ML-PBE0 predicts that Sr3BP3O12 [Ibca, No. 73] has an ε_inf of 2.5.

ML-RPBE gives Th3B2 (211) [P4/mbm, No. 127] a RPBE ΔE_ads(*N) of -2.5 eV.

ML-HSE06 predicts that GaCuSn3Pd4Pt6 [Cm, No. 8] has an estimated energy band gap of 0.0 eV.

ML-r2SCAN+rVV10 gives amorphous silicon aluminum calcium oxynitride (Si0.69Al0.26Ca0.05O1.511N0.206) (remark: a learned potential made the glass) an E_form of -2.8 eV per atom.

ML-r²SCAN predicts that Pb3Ni in contact with amorphous ZrO2 (remark: a learned potential made the glass) has an unrelaxed work of separation of 0.2 J/m².

ML-HSE06 + SOC predicts that the Cd0.6875Zn0.3125Se/AlSb interface, strained to AlAs0.5Sb0.5 (001) (remark: this method failed a lab check) has a valence band discontinuity ΔEv (positive if higher in Zn0.3125Cd0.6875Se) of -1.4 eV.

ML-r²SCAN predicts that Y5Rh4In (001) [P-42m, No. 111] has an E_vac − EF of 3.8 eV.

an ML model of a dielectric-dependent hybrid + SOC predicts that LaAl0.75Sc0.25O3/LaGaO3 on PrScO3(001) (remark: this method failed a lab check) has a valence band discontinuity ΔEv (positive if higher in LaAl0.75Sc0.25O3) of 0.0 eV.

ML-r2SCAN with HSE06's shift predicts that amorphous P21Se79 (remark: a learned potential made the glass; this method failed a lab check) has an estimated Tauc band gap of 1.6 eV.

ML-r2SCAN+rVV10 predicts that the (10-10) surface of Rb4Zr5O12 [P63/mmc] has an E_vac − E_VBM of 4.6 eV.

ML-r²SCAN predicts that Zr6TaB2Pd4 (20-1) [P21, No. 4] has an E_vac − EF of 3.9 eV.

an ML model of a dielectric-dependent hybrid + SOC gives the β-Ga2O3/β-AlGa0.75In0.25O3 interface, strained to β-AlGaO3 (001) (remark: this method failed a lab check) a conduction band discontinuity ΔEc (positive if higher in β-AlIn0.25Ga0.75O3) of 0.5 eV.

ML-r²SCAN predicts that ScTi3N5 [P3m1, No. 156] has a formation energy of -1.7 eV per atom.

ML-HSE06 on a learned potential's paths predicts that Ag_i migration in AgMg2FeSe4 [I-42m, No. 121] (ion charge: 1, path: the easiest) has an activation barrier for hopping of 0.2 eV.

ML-r²SCAN gives Mg8GaFe4Ge3Rh16 [P4/mmm, No. 123] a G-modulus of 92 GPa.

ML-r²SCAN gives Cs2PbO3 [C2/c, No. 15] (temperature: 300) a Tr(κL)/3 of the isotopically pure material at room temperature (BTE, r2SCAN functional) of 0.8 W m⁻¹ K⁻¹.

ML-r2SCAN with hybrid band edges predicts that an amorphous Hf0.5Mg0.5O1.09N0.27/Si gate stack (remark: a learned potential made the glass; this method failed a lab check) has an electron barrier height of 1.4 eV.

an ML model of the study of a defect (r2SCAN, against HSE06's band edges) gives a F dopant on an O site (F_O) in Ti7Sn3O20 [Cmmm, No. 65] (remark: further charges may be stable) a defect formation energy E_f (EF at midgap, most favorable chemical potentials) of -1.0 eV.

ML-r2SCAN with HSE06 band edges predicts that a Cd dopant on an Ag site (Cd_Ag) in argyrodite-type Ag7TaS6 [Pc, No. 7] (remark: further charges may be stable) has a transition level ε(+/0) measured from the VBM of 1.7 eV.

ML-RPBE predicts that the (100) surface of ZnVN2 [I-42d] has a RPBE ΔE_ads(*H) of -0.3 eV.

ML-r2SCAN+U predicts that the (001) surface of MgCu4PO4 [P4mm] has an E_surf of 0.6 J/m².

ML-r²SCAN gives Ni6Pt [C2/m] a formation energy of 0.0 eV per atom.

ML-r2SCAN+rVV10 with HSE06 band edges predicts that I-43d Bi4Si3O12(100) covered by Fddd TiGe2(111), fit 4 (remark: this method failed a lab check) has an n-type barrier height of 2.1 eV.

ML-r2SCAN+rVV10 predicts that amorphous Sb49Te32Se19 (remark: a learned potential made the glass) has a ρ of 5.8 g cm⁻³.